Surrogate-model predictions

| crystal | functional | remark | result |
|---|---|---|---|
| Ti2Se(110) covered by ZrSiSe(001) | ML-r2SCAN+rVV10 | - | separation work 1.8 J/m^2 |
| AgCl(100) covered by KCl(100) | ML-r2SCAN+rVV10 | - | separation work 0.4 J/m^2 |
| CuBS2(101) covered by ZrS(001) | ML-r2SCAN+rVV10 | this method failed a lab check: work of separation | separation work 0.6 J/m^2 |
| V3Si(111) covered by Dy(0001) | ML-r2SCAN+rVV10 | - | separation work 3.3 J/m^2 |
| Co2FeAl(111) covered by NdHg(111) | ML-r2SCAN+rVV10 | - | separation work 3.1 J/m^2 |
| Mo2GaC(0001) covered by Hf2Si(101) | ML-r2SCAN+rVV10 | - | separation work 4.6 J/m^2 |
| La2O2Te(101) covered by RbHoS2(0001) | ML-r2SCAN+rVV10 | - | separation work 0.8 J/m^2 |
| NaI(110) covered by SnF3(110) | ML-r2SCAN+rVV10 | - | separation work 0.3 J/m^2 |
| VN(100) covered by Ni5Ge3(100) | ML-r2SCAN+rVV10 | - | separation work 2.4 J/m^2 |
| Ba(110)–polar orthorhombic hafnia-structured HfO2(110) interface | ML-r2SCAN+rVV10 | this method failed a lab check: a work of adhesion's change between two substrates | ideal work of separation (W_sep) 1.2 J/m^2 |
| Na3As(10-10) covered by Ba3As2O8(0001) | ML-r2SCAN+rVV10 | - | separation work 0.6 J/m^2 |
| Th(100) covered by YCu5(11-21) | ML-r2SCAN+rVV10 | - | separation work 2.6 J/m^2 |
| ZnAl2Se4(001) covered by RuS2(100) | ML-r2SCAN+rVV10 | - | separation work 1 J/m^2 |
| TiO2(100) [P42/mnm] covered by Ag2O(100) | ML-r2SCAN+rVV10 | - | separation work 1.3 J/m^2 |
| BaAu2P4(011) covered by Sn(101) | ML-r2SCAN+rVV10 | this method failed a lab check: work of separation | separation work 1 J/m^2 |
| Mo2GaC(10-12) covered by V3B4(001) | ML-r2SCAN+rVV10 | - | separation work 5.1 J/m^2 |